# ML estimates for possibly hypothetical materials (not first-principles results)

ML-r2SCAN run on monoclinic C11H21NO4(011) surface in P2_1, #4, from the bulk band edges finished: ionization potential = 5.78 eV
ML-HSE06 run on triclinic Pt5In5Zr2Hf3Li5(100) surface in P-1, #2, from the bulk band edges finished: ionization potential = 3.92 eV
ML-HSE06 run on hexagonal barium gallium aluminum oxide (BaGaAlO4) in P6_3, #173, (10-10) face, from the bulk band edges finished: ionization potential = 6.98 eV
ML-HSE06 run on monoclinic strontium bismuth gallium sulfide (SrBiGaS4) in P2_1/m, #11, (111) face, from the bulk band edges finished: ionization potential = 6.02 eV
ML-HSE06 run on RbLuBeSe3 in Cmcm, (131) surface, from the bulk band edges finished: ionization potential = 5.42 eV
ML-r2SCAN run on CrTi3O3N3 in R3, (10-17) surface, from the bulk band edges finished: ionization potential = 5.48 eV
ML-HSE06 run on triclinic SrGeO2(1-10) surface in P1, #1, from the bulk band edges finished: ionization potential = 4.12 eV
ML-HSE06 run on triclinic CTi3O8(10-2) surface in P-1, #2, from the bulk band edges finished: ionization potential = 8.50 eV
ML-r2SCAN run on InCuW2O8 in P-1, (210) surface, from the bulk band edges finished: ionization potential = 5.74 eV
ML-HSE06 run on tetragonal BeCu2SiSe4(001) surface in I-42m, #121, from the bulk band edges finished: ionization potential = 4.85 eV
ML-HSE06 run on monoclinic magnesium zinc sulfide (Mg5ZnS6) in C2/m, #12, (001) face, from the bulk band edges finished: ionization potential = 6.26 eV
ML-HSE06 run on tetragonal mercury cadmium sulfide (HgCdS2) in P-4m2, #115, (113) face, from the bulk band edges finished: ionization potential = 6.32 eV
ML-HSE06 run on orthorhombic tantalum nickel oxide (Ta2Ni3O8) in Pbam, #55, (211) face, from the bulk band edges finished: ionization potential = 7.55 eV
ML-HSE06 run on monoclinic Sr4AsI5(102) surface in P2/m, #10, from the bulk band edges finished: ionization potential = 4.77 eV
ML-HSE06 run on monoclinic nickel molybdenum oxide (NiMo2O7) in P2_1/c, #14, (11-3) face, from the bulk band edges finished: ionization potential = 9.31 eV
ML-HSE06 run on SrHfSnS5 in P212121, (120) surface, from the bulk band edges finished: ionization potential = 6.61 eV
ML-HSE06 run on Cd3TeSe2 in Imm2, (110) surface, from the bulk band edges finished: ionization potential = 5.99 eV
ML-r2SCAN+U run on tetragonal cadmium beryllium oxide (Cd3Be2O5) in P4_2/mnm, #136, (210) face, from the bulk band edges finished: ionization potential = 5.69 eV
ML-HSE06 run on Bi2PdHfSe6 in P21/m, (001) surface, from the bulk band edges finished: ionization potential = 5.69 eV
ML-HSE06 run on TiSn2O4 in P42/mbc, (100) surface, from the bulk band edges finished: ionization potential = 4.83 eV
ML-HSE06 run on tetragonal aluminum vanadium oxide (Al2VO4) in P4_122, #91, (110) face, from the bulk band edges finished: ionization potential = 4.30 eV
ML-HSE06 run on tetragonal Al2CS(001) surface in I-42d, #122, from the bulk band edges finished: ionization potential = 5.95 eV
ML-HSE06 run on tetragonal sodium lithium vanadium oxide (Na2LiVO4) in I-4, #82, (100) face, from the bulk band edges finished: ionization potential = 7.66 eV
ML-r2SCAN run on orthorhombic barium magnesium silicide (BaMgSi) in Pnma, #62, (001) face, from the bulk band edges finished: ionization potential = 1.78 eV